Estimates from a network trained on simulations for real and hypothetical materials (not first-principles results):

P4/nmm praseodymium oxychloride (001)/Cmm2 V2MoO8(010) | ML-r2SCAN+rVV10 | interfacial dipole: -0.4 eV
P-3m1 titanium diselenide (0001)/Fm-3m zirconia(110), lattice match 2 | ML-r2SCAN+rVV10 | interfacial dipole: 0.1 eV
R-3m Ba2NF(0001)/Fm-3m rubidium hydride (100) | ML-r2SCAN+rVV10 | interfacial dipole: 1.1 eV
Fm-3m barium oxide (100)/P63/mmc InGaO3(0001) | ML-r2SCAN+rVV10 | interfacial dipole: -1.3 eV